Neither calculated nor measured, every value below is a machine-learned model's estimate of what the named method would find. Some random noise has been added.

Note that the ML-predicted HSE06 binding energy Eb (energy cost of separating the pair) for neutral pair from neutral constituents for the complex formed by a Cu atom occupying a Ga lattice site and a W atom occupying an In lattice site in CuAu-I ordered In0.5Ga0.5As (ordered mixed crystal) is about 0.16 eV.
The ML-predicted HSE06 value of the pair binding energy (neutral pair from neutral constituents, isolated defects minus complex) for a pair made of Al in an interstitial position and a substitutional Zr impurity at the Ti site in anatase TiO2 is about 0.5 eV.
The value we adopt for the ML-predicted r2SCAN interfacial work of separation of Ir (111) in contact with B-terminated VB2 (0001) across an interface containing O at a dose of 1.1e15 cm^-2 (remark: not checked against measurements) is 0.38 J m⁻².
The pair binding energy (neutral defects, isolated defects minus complex) obtained with ML-predicted HSE06 for the Ge_Zn-Oᵢ complex in cubic ZnS is 3.9 eV.
Checked the ML-predicted r2SCAN interface segregation energy for the Lu/SiGe (001) heterointerface hosting Ga occupying one Si site (remark: an idealized interface) and got 0.2 eV.
ML-predicted HSE06 predicts the binding energy of the complex (neutral defects, isolated defects minus complex) for the lithium–silver complex (Li_Si–Ag_Si) in diamond cubic Si (#227) to be about 2.2 eV.
With ML-predicted HSE06, the complex binding energy for neutral pair from neutral constituents (> 0 is attractive) for F on C's site next to La on Si's site in 3C-SiC (F-43m) is about 4.09 eV.
The minimum segregation energy (interface minus semiconductor interior, at the most favourable site) that ML-predicted r2SCAN assigns to an interface between amorphous Al0.6Nd0.4O1.5 and Si (001) containing a single Sn atom replacing Si (remark: an idealized interface; a learned potential made the glass) is about -0.1 eV.
The predicted association energy for neutral defects (positive if bound) for a Nb–Na defect pair (Nb_Ge–Na_i) in zinc-blende Si0.5Ge0.5 (an ordered alloy), using ML-predicted HSE06, is 0.8 eV.
Estimated binding energy of the complex for neutral pair from neutral constituents (energy released on pairing) for a complex of a substitutional magnesium atom and a substitutional cadmium atom (Mg_Si–Cd_Si) in Si (ML-predicted HSE06): 1.4 eV.
Checked the ML-predicted HSE06 pair binding energy (energy of the isolated neutral defects minus that of the neutral pair) for the nearest-neighbour pair of Sb at a site normally held by Mo and Mg occupying one Te site in ML MoTe2 and got 1.5 eV.
In the case of the Re (0001)-on-PdSi (011) interface carrying Cl at an areal density of 5.7 nm^-2 (remark: this method has passed no lab check, and failed one on pairs that react), the work of separation after relaxation from ML-predicted r2SCAN+rVV10 is about 1.1 J m⁻².
ML-predicted HSE06 puts the binding energy (positive if they attract) (between neutral defects) for the Co-Na pair (Coᵢ–Naᵢ) in Si at about 1.08 eV.
For reference, the ML-predicted r2SCAN+rVV10 interfacial work of separation (both surfaces relaxed, impurity retained by the one that binds it more strongly) for tetragonal zirconia-structured ZrO2 (001) coated with Mo (110), with an amount of F equivalent to 1/2 ML at the boundary (remark: this method failed a lab check: a work of adhesion's change between two substrates) is about 1.9 J m⁻².
Q: What is the ML-predicted r2SCAN film-substrate work of separation (including relaxation, with the impurity remaining on the surface where it is more stable) for the W (110)-on-Nb2O5 (111) interface carrying B impurities at 1.1e15 cm⁻² (remark: not checked against measurements)? A: 0.78 J m⁻².
The ML-predicted HSE06 prediction for the binding energy for neutral defects (energy released on pairing) of substitutional Pd on the Si site next to substitutional Zr on the Si site in zincblende Si0.5Ge0.5 (an ordered alloy) is 0.95 eV.
The minimum segregation energy (interface minus semiconductor interior, at the most favourable site) for Cr at an interstitial site at the interface that Si (111) forms with BaGe (remark: an idealized interface), according to ML-predicted r2SCAN, is about -0.93 eV.
